Machine-learning estimates, not calculations

| Crystal | Symmetry | Case | Functional | Result |
|---|---|---|---|---|
| Ge | Fd-3m | Ba migration by the interstitial mechanism, diamond-cubic, charge +2 | estimated r2SCAN | migration energy 1.36 eV |
| monoclinic hafnium(IV) oxide | No. 14 | diffusion of interstitial vanadium, net charge 0 | ML-predicted r²SCAN | migration barrier 2.59 eV |
| CdTe | F-43m | W hopping via vacancies, zinc-blende, on Cd's site, paired with a vacancy of Cd, charge -2 | estimated HSE06 | migration barrier 1.7 eV |
| BeO | - | Cl on O moving with a neighbouring V_O in charge state +1, wurtzite | ML-predicted r2SCAN | migration barrier 5.03 eV |
| bixbyite In2O3 | - | Cd_i [+2] | ML-estimated r2SCAN | kinetic barrier to long-range diffusion 0.78 eV |
| SiC | P63mc | Mo migration by the interstitial mechanism, 4H, charge +3 | ML-r2SCAN | migration enthalpy 2.85 eV |
| ZnO | P63mc | Y_Zn with a neighbouring V_Zn with charge -1, wurtzite | surrogate HSE06 | long-range migration barrier 1.29 eV |
| ZnS | F-43m | interstitial Si atoms in the +2 charge state, zinc-blende | ML-predicted HSE06 | migration enthalpy 0.94 eV |
| La2O3 | P-3m1 | migration of interstitial bromine, hexagonal, charge -1 | ML-r2SCAN | migration energy 0.9 eV |
| Si2N2O | Cmc21 | migration of interstitial titanium, orthorhombic, charge +1 | estimated HSE06 | migration energy 0.71 eV |
| HfSiO4 | I41/amd | diffusing S interstitials, q = 0, zircon-type | ML-predicted HSE06 | long-range migration barrier 0.45 eV |
| YF3 | Pnma | N migration by the vacancy mechanism, orthorhombic, on F's site, paired with a vacancy of F, charge -1 | ML-estimated HSE06 | kinetic barrier to long-range diffusion 0.88 eV |